compound, theory, remark, W_sep [J m⁻²]
YF3 (001) with a Cu (111) overlayer, ML-r2SCAN+rVV10, this method failed a lab check, 0.59
brookite-type TiO2 (110) with a Cu3Au (111) overlayer, ML-r2SCAN+rVV10, this method failed a lab check, 0.78
WSi2 (001) with an Au (111) overlayer, ML-r2SCAN+rVV10, this method failed a lab check, 2.67
Re(0001) on KTaO3(110) (cubic perovskite structure), ML-r2SCAN+rVV10, this method failed a lab check, 1.28
Ni(001) on LiYF4(112) (scheelite structure), ML-r2SCAN+rVV10, this method failed a lab check, 0.66
Sn-ended Ti2SnC (0001) with a Pb (111) overlayer, ML-r2SCAN+rVV10, this method failed a lab check, 1.11
Co(0001) on PbF2(111) (fluorite structure), ML-r2SCAN+rVV10, this method failed a lab check, 0.77
NiGe (011) with a Nb (110) overlayer, ML-r2SCAN+rVV10, this method failed a lab check, 3.43
VC (001) with a TiAl (101) overlayer, ML-r2SCAN+rVV10, this method failed a lab check, 3.09
Cu3Au(111) on V-ended SrVO3(001) (cubic perovskite structure), ML-r2SCAN+rVV10, this method failed a lab check, 1.15
rutile-type SiO2 (110) with a V (110) overlayer, ML-r2SCAN+rVV10, this method failed a lab check, 2.18
Ru(0001) on Al-ended Ta2AlC(0001) (211 MAX structure), ML-r2SCAN+rVV10, this method failed a lab check, 4.93
Ga(010) on Ti-ended Ti3SiC2(0001) (312 MAX structure), ML-r2SCAN+rVV10, this method failed a lab check, 3.64
rutile-type TiO2 (101) with a Zr (0001) overlayer, ML-r2SCAN+rVV10, this method failed a lab check, 3.25
Ca-ended CaZrO3 (010) with a RuAl (110) overlayer, ML-r2SCAN+rVV10, this method failed a lab check, 1.22
Mo2C (101) with a Ta (110) overlayer, ML-r2SCAN+rVV10, this method failed a lab check, 4.95
IrO2 (100) with a RuAl (110) overlayer, ML-r2SCAN+rVV10, this method failed a lab check, 3.53
TiAl-ended Ti3AlN (001) with a Bi (0001) overlayer, ML-r2SCAN+rVV10, this method failed a lab check, 1.28
MoSi2 (101) with a Rh (001) overlayer, ML-r2SCAN+rVV10, this method failed a lab check, 5.10
OsO2 (101) with a CuAu (101) overlayer, ML-r2SCAN+rVV10, this method failed a lab check, 1.58
CeO2 (110) with an AgMg (110) overlayer, ML-r2SCAN+rVV10, this method failed a lab check, 1.67
Os(0001) on CaF2(111) (fluorite structure), ML-r2SCAN+rVV10, this method failed a lab check, 0.53
Fe(110) on Mo2B(101) (CuAl2 structure), ML-r2SCAN+rVV10, this method failed a lab check, 4.78
Pd2Si (0001) with a Rh (111) overlayer, ML-r2SCAN+rVV10, this method failed a lab check, 3.73
Pt2Si (100) with a TiAl (101) overlayer, ML-r2SCAN+rVV10, this method failed a lab check, 3.82
LiYF4 (101) with a Re (0001) overlayer, ML-r2SCAN+rVV10, this method failed a lab check, 0.54
Ti2N (111) with an Ir (001) overlayer, ML-r2SCAN+rVV10, this method failed a lab check, 4.99
Ba(110) on PdSi(011) (MnP structure), ML-r2SCAN+rVV10, this method failed a lab check, 2.15
LaB6 (111) with a CoAl (110) overlayer, ML-r2SCAN+rVV10, this method failed a lab check, 2.32
MoSi2 (101) with a Ru (0001) overlayer, ML-r2SCAN+rVV10, this method failed a lab check, 4.70
MgF2 (100) with an Ir (001) overlayer, ML-r2SCAN+rVV10, this method failed a lab check, 0.44
TiO2-ended BaTiO3 (001) with a Cu (111) overlayer, ML-r2SCAN+rVV10, this method failed a lab check, 1.22